ML estimates for real and hypothetical materials (not first-principles results):

| compound | symmetry | system | method | remark | result |
|---|---|---|---|---|---|
| amorphous S<sub>0.52</sub>Se<sub>0.28</sub>As<sub>0.2</sub> | - | - | ML-r2SCAN | a learned potential made the glass | static dielectric constant 7.47 |
| Ti<sub>2</sub>V<sub>4</sub>C<sub>3</sub>S<sub>3</sub> | C2/c, no. 15 | v<sub>Ti</sub> (q = 0) center, at the Ti-rich extreme | ML-r²SCAN+rVV10 | - | formation energy E<sub>f</sub> 3.85 eV |
| Sr<sub>2</sub>CoSbO<sub>6</sub> | P2<sub>1</sub>/c, no. 14 | (1 1 0) face | ML-r²SCAN+U | - | ionization energy 4.99 eV |
| CsAgHfTe<sub>3</sub> | P2<sub>1</sub>/m, no. 11 | (1 0 -1) face | ML-r2SCAN | - | ionization energy 2.31 eV |
| amorphous Al<sub>0.64</sub>Mg<sub>0.36</sub>O<sub>1.32</sub> | - | - | ML-r²SCAN+rVV10 | a learned potential made the glass | Young modulus 139 GPa |
| CsBaNaSeS<sub>2</sub> | P-1, no. 2 | - | ML-HSE06 | - | ε<sub>∞</sub> 3.78 |
| ZnZr<sub>3</sub>O<sub>4</sub>F<sub>6</sub> | Fm-3m, no. 225 | - | ML-r2SCAN | - | effective mass of holes 2.12 m₀ |
| Ag | Fm-3m, no. 225 | dilute-limit Ga incorporation | ML-r2SCAN | - | heat of solution ΔH<sub>sol</sub> from the pure element -0.03 eV |
| Rb<sub>2</sub>BaSnO<sub>4</sub> | P2<sub>1</sub>/c, no. 14 | temperature: 300 | ML-r²SCAN+rVV10 | - | directionally averaged lattice thermal conductivity κ<sub>l</sub> at 300 K for a monoisotopic composition (Peierls–Boltzmann equation, r2SCAN) 0.79 W m-1 K-1 |
| 4H-SiC (0001)/Ag<sub>3</sub>Sn interface | - | - | ML-r2SCAN | - | interface energy per unit area 1.80 J m⁻² |
| Si (100)/Er<sub>5</sub>Si<sub>3</sub> interface, with Ag segregation | - | - | ML-r2SCAN | - | interface energy per unit area 0.57 J m⁻² |
| Ni<sub>9</sub>Sb<sub>2</sub>Pt<sub>4</sub>Au<sub>9</sub> | P2<sub>1</sub>/c, no. 14 | - | ML-r2SCAN | - | bulk modulus B<sub>0</sub> 168 GPa |
| AlN (0001)/LaRh<sub>3</sub> interface | - | - | ML-r2SCAN | - | interface energy per unit area 1.55 J m⁻² |
| Li<sub>3</sub>Mn<sub>3</sub>AuSe<sub>5</sub> | R3, no. 146 | - | ML-r2SCAN | - | enthalpy of formation -0.97 eV per atom |
| ZrC (100)/1L PtSe<sub>2</sub> contact | - | - | ML-r²SCAN+rVV10 | - | unrelaxed W<sub>sep</sub> 0.78 J m⁻² |
| Rb<sub>3</sub>Na<sub>9</sub>Ga<sub>2</sub>As<sub>6</sub> | Pnna, no. 52 | - | ML-HSE06 with spin-orbit coupling where it matters, averaged at 300 K, over all directions | - | average effective mass of holes with the HSE06 hybrid functional 1.48 m₀ |
| Ge0.8Hf0.2O1.71N0.19 glass | - | - | ML-r²SCAN+rVV10 | a learned potential made the glass | formation energy -1.95 eV per atom |
| Na<sub>21</sub>Sr<sub>8</sub>Re<sub>7</sub>O<sub>44</sub> | I-4, no. 82 | - | ML-r2SCAN | without LO-TO splitting | maximum zone-center phonon frequency (no LO-TO splitting) 847 cm-1 |
| C<sub>10</sub>H<sub>12</sub>N<sub>4</sub>OS | P-1, no. 2 | - | ML-HSE06 | without LO-TO splitting | maximum zone-center phonon frequency (no LO-TO splitting) 3220 cm-1 |
| β-Ga<sub>2</sub>O<sub>3</sub> (100)/ScGa<sub>2</sub> interface | - | - | ML-r²SCAN with HSE06 band edges | this method failed a lab check | Schottky barrier Φ<sub>n</sub> 0.00 eV |
| InTaO<sub>4</sub> (110) [P2/c] on GeTe (11-20) [R3m] | - | - | ML-r²SCAN+rVV10 with HSE06 band edges | - | valence band offset ΔE<sub>v</sub> (positive if lower in GeTe) -3.83 eV |
| Mg3Al2V3Fe15 | Fmmm | - | ML-r2SCAN | - | plasma energy 2.74 eV |
| Au<sub>3</sub>Ga | Pm-3m, no. 221 | (1 1 1) face | an ML model of the study of adsorption in HSE06+D4 (starting from r²SCAN's structures) | - | E<sub>ads</sub> of CO (HSE06+D4) -0.40 eV |
| Ni<sub>3</sub>Sn<sub>4</sub> (20-1) [C2/m]/GdAlO<sub>3</sub> (110) [Pnma] | - | - | ML-r²SCAN+rVV10 with HSE06 band edges | this method failed a lab check; 4f levels left out | Schottky barrier Φ<sub>n</sub> 2.96 eV |
| PdCu<sub>3</sub> | I4/mmm, no. 139 | (0 0 1) face | ML-LDA | - | surface energy σ 2.05 J m⁻² |
| LiAs<sub>3</sub>O<sub>8</sub> | Cmmm, no. 65 | - | ML-r2SCAN | - | shear elastic modulus 125 GPa |
| LiHf<sub>2</sub>N<sub>3</sub> | P-3m1, no. 164 | (0001) face | ML-PBEsol | - | ionization energy 3.41 eV |
| Fe<sub>0.75</sub>Mg<sub>0.15</sub>Co<sub>0.1</sub> glass | - | - | ML-r2SCAN | a learned potential made the glass; the modulus is about 15% above a fully relaxed glass's | Young modulus 120 GPa |
| In<sub>0.3125</sub>Ga<sub>0.6875</sub>As<sub>0.75</sub>Sb<sub>0.25</sub>/Ge on a (110) Zn<sub>0.9375</sub>Mg<sub>0.0625</sub>Te substrate | - | - | ML-HSE06 + spin-orbit coupling | this method failed a lab check | valence band offset ΔE<sub>v</sub> (positive if lower in Ge) -0.37 eV |
| Na<sub>3</sub>Ti<sub>10</sub>Nb<sub>5</sub> | Pnnm, no. 58 | - | ML-r2SCAN | - | bulk modulus B<sub>0</sub> 51.9 GPa |
| Cd<sub>3</sub>ZnSe<sub>4</sub> | I-42m, no. 121 | - | ML-r2SCAN | - | directionally averaged lattice thermal conductivity κ<sub>l</sub> at 300 K for a monoisotopic composition (Peierls–Boltzmann equation, r2SCAN) 5.3 W m-1 K-1 |
| Sr18HfFePd10Pt5 | C2/m | - | ML-r2SCAN | - | bulk modulus B<sub>0</sub> 40.0 GPa |